* LuTaO4 [C2/c]: ML-DFT-r2SCAN isotopically pure average lattice thermal conductivity at 300 K (r2SCAN, BTE) 5.7 W/mK
* SrBe2Sb2 [P-3m1], temperature: 300 K: ML-r2SCAN+rVV10 isotopically pure lattice thermal conductivity 18.9 W/mK
* Mo2AuSe3I [Cm]: ML-r2SCAN+rVV10 isotopically pure average lattice thermal conductivity at 300 K (r2SCAN, BTE) 4.6 W/mK
* InGaO3 [P6_3/mmc], temperature: 300 K: ML-DFT-r2SCAN isotopically pure lattice thermal conductivity 23.4 W/mK
* Lu4Mn2AlAsS9 [P-1], temperature: 300 K: ML-r2SCAN+rVV10 isotopically pure lattice thermal conductivity 1.79 W/mK
* LiCrGe2O6 [C2/c], temperature: 300 K: ML-r2SCAN+U isotopically pure lattice thermal conductivity 6.4 W/mK
* AgMgInS3 [Cm]: ML-DFT-r2SCAN isotopically pure average lattice thermal conductivity at 300 K (r2SCAN, BTE) 1.74 W/mK
* SmCrSO6 [P-31c], temperature: 300 K: ML-r2SCAN+U isotopically pure lattice thermal conductivity 8.1 W/mK
* MnPtO4 [P2/m], temperature: 300 K: ML-r2SCAN+U isotopically pure lattice thermal conductivity 50 W/mK
* KDyO2 [R-3m]: ML-DFT-r2SCAN isotopically pure average lattice thermal conductivity at 300 K (r2SCAN, BTE) 8.8 W/mK
* ZnGe(SO4)3 [C2/c], temperature: 300 K: ML-DFT-r2SCAN isotopically pure lattice thermal conductivity 1.62 W/mK
* LiIO3 [P63], at 300 K: ML-r2SCAN+U isotopically pure lattice thermal conductivity 2.07 W/mK
* LaGd5Al6O18 [P321], temperature: 300 K: ML-DFT-r2SCAN isotopically pure lattice thermal conductivity 4.4 W/mK
* In4SSe3 [P6_3mc], temperature: 300 K: ML-r2SCAN+rVV10 isotopically pure lattice thermal conductivity 7.9 W/mK
* CuHg2AlS4 [I-42m], temperature: 300: ML-r2SCAN+rVV10 isotopically pure average lattice thermal conductivity at 300 K (r2SCAN, BTE) 0.88 W/mK
* MgZn2S3 [Imm2]: ML-r2SCAN+rVV10 isotopically pure average lattice thermal conductivity at 300 K (r2SCAN, BTE) 18.5 W/mK
* NdAgS2 [Pnma], temperature: 300 K: ML-DFT-r2SCAN isotopically pure lattice thermal conductivity 0.96 W/mK
* Rb2GeO3 [I4/mcm], temperature: 300 K: ML-r2SCAN+U isotopically pure lattice thermal conductivity 1.33 W/mK
* CuGaSi2As4 [I-42m]: ML-DFT-r2SCAN isotopically pure average lattice thermal conductivity at 300 K (r2SCAN, BTE) 30.2 W/mK
* SrNbIn2Ge2O10 [P-1], at 300 K: ML-DFT-r2SCAN isotopically pure lattice thermal conductivity 2.82 W/mK
* Li2AcAlS4 [I-42m], temperature: 300 K: ML-r2SCAN+rVV10 isotopically pure lattice thermal conductivity 3.8 W/mK
* LiCrSi2O6 [P2/m], at 300 K: ML-r2SCAN+U isotopically pure lattice thermal conductivity 7.3 W/mK
* KCa2TcN4 [Pmn2_1]: ML-r2SCAN+rVV10 isotopically pure average lattice thermal conductivity at 300 K (r2SCAN, BTE) 3.9 W/mK
* Tl2SrUS4 [P2/m]: ML-DFT-r2SCAN isotopically pure average lattice thermal conductivity at 300 K (r2SCAN, BTE) 1.09 W/mK
* Bi4MgTe7 [P-3m1], temperature: 300: ML-DFT-r2SCAN isotopically pure average lattice thermal conductivity at 300 K (r2SCAN, BTE) 1.19 W/mK
* IrF3 [Im-3], temperature: 300 K: ML-r2SCAN+rVV10 isotopically pure lattice thermal conductivity 14.4 W/mK
* AlInP2Se4S4 [P-1], temperature: 300 K: ML-r2SCAN+rVV10 isotopically pure lattice thermal conductivity 1.32 W/mK
* NiLaO2(O2) [Cm]: ML-DFT-r2SCAN isotopically pure average lattice thermal conductivity at 300 K (r2SCAN, BTE) 5.6 W/mK
* Na2IrCuH6 [P-3m1], temperature: 300: ML-r2SCAN+rVV10 isotopically pure average lattice thermal conductivity at 300 K (r2SCAN, BTE) 3.15 W/mK
* LiBaPuO5 [C2/c], at 300 K: ML-r2SCAN+U isotopically pure lattice thermal conductivity 2.30 W/mK
* Cs2Mg2AsP [P4mm], temperature: 300 K: ML-DFT-r2SCAN isotopically pure lattice thermal conductivity 2.53 W/mK
* NaNbO3 [Pna2_1]: ML-DFT-r2SCAN isotopically pure average lattice thermal conductivity at 300 K (r2SCAN, BTE) 2.76 W/mK